# ML estimates for possibly hypothetical materials

* Ba$_{3}$HN$_{2}$O$_{2}$P (space group Pnma): ML-DFT (r2SCAN) high-frequency dielectric constant 4.16
* GaAlSb2 (space group P-4m2): ML-r2SCAN and r2SCAN+rVV10 high-frequency dielectric constant 12.3
* Ni2IrTiO6 (space group R3): ML-hybrid DFT (HSE06) high-frequency dielectric constant 7.83
* O$_{5}$ScTmZn$_{2}$ (space group P4/mmm): ML-DFT (r2SCAN) high-frequency dielectric constant 4.41
* H2Mg2O3 (space group P3): ML-DFT (r2SCAN) optical dielectric constant calculated with r2SCAN 2.63
* BeH$_{2}$ (space group P6$_{3}$/mmc): ML-DFT (r2SCAN) optical dielectric constant calculated with r2SCAN 3.33
* FrLa(SeO4)2 (space group P-3): ML-PBEsol+U high-frequency dielectric constant 2.73
* Ca$_{4}$O$_{11}$Ta$_{4}$ (space group Pm): ML-hybrid DFT (HSE06) high-frequency dielectric constant 6.35
* BaCaLa$_{2}$O$_{9}$Ti$_{2}$ (space group P2$_{1}$/c): ML-hybrid DFT (HSE06) high-frequency dielectric constant 4.57
* C$_{9}$H$_{11}$N$_{3}$S$_{2}$ (space group P$\bar{1}$): ML-r2SCAN and r2SCAN+rVV10 high-frequency dielectric constant 3.26
* FrRbS (space group Pnma): ML-r2SCAN and r2SCAN+rVV10 high-frequency dielectric constant 3.66
* SrBr2·2H2O (space group C2/c): ML-r2SCAN and r2SCAN+rVV10 high-frequency dielectric constant 2.90
* O$_{8}$P$_{2}$TlY (space group R$\bar{3}$): ML-DFT (r2SCAN) optical dielectric constant calculated with r2SCAN 3.32
* Mg$_{4}$O$_{9}$Ta$_{2}$ (space group P$\bar{3}$c1): ML-hybrid DFT (HSE06) high-frequency dielectric constant 3.49
* AlB$_{6}$BeP$_{2}$Te (space group P$\bar{1}$): ML-DFT (r2SCAN) optical dielectric constant calculated with r2SCAN 8.3
* AgSb5O13 (space group Cmcm): ML-HSE06, on the structure from r2SCAN high-frequency dielectric constant (HSE06) 3.64
* CaLi$_{6}$Nb$_{2}$O$_{9}$ (space group Pnna): ML-hybrid DFT (HSE06) high-frequency dielectric constant 3.48
* orthorhombic LiO$_{5}$PTi: ML-r2SCAN+U and HSE06 high-frequency dielectric constant 3.30
* Ag$_{24}$Cl$_{8}$OS$_{7}$ (space group P$\bar{1}$): ML-DFT (r2SCAN) optical dielectric constant calculated with r2SCAN 6.87
* BaSiSr (space group Pnma): ML-DFT (r2SCAN) optical dielectric constant calculated with r2SCAN 14.6
* LiMg$_{4}$O$_{12}$V$_{3}$ (space group I$\bar{4}$2d): ML-DFT (r2SCAN) high-frequency dielectric constant 3.52
* BaF$_{10}$Mg$_{2}$Sr$_{2}$ (space group C2): ML-hybrid DFT (HSE06) high-frequency dielectric constant 2.14
* OTeTh (space group P4/nmm): ML-hybrid DFT (HSE06) high-frequency dielectric constant 8.0
* LaO$_{8}$P$_{2}$Y (space group I$\bar{4}$m2): ML-hybrid DFT (HSE06) high-frequency dielectric constant 2.97
* Bi$_{2}$Mo$_{3}$O$_{12}$ (space group C2/c): ML-DFT (r2SCAN) high-frequency dielectric constant 4.98
* K3TlSnO2F4 (space group R-3): ML-PBEsol+U high-frequency dielectric constant 2.89
* KMgBO3 (space group P213): ML-DFT (r2SCAN) optical dielectric constant calculated with r2SCAN 2.38
* Ca$_{4}$OPSb (space group I4mm): ML-hybrid DFT (HSE06) high-frequency dielectric constant 6.86
* GdRuO4 (space group P-1): ML-r2SCAN and HSE06 high-frequency dielectric constant 6.97
* K2Sr10AgBi3As4 (space group Cmcm): ML-r2SCAN and r2SCAN+rVV10 high-frequency dielectric constant 8.5
* Al$_{2}$CaP$_{4}$Sr$_{2}$ (space group C2/m): ML-DFT (r2SCAN) high-frequency dielectric constant 7.91
* MgCa8As6 (space group R-3): ML-hybrid DFT (HSE06) high-frequency dielectric constant 6.99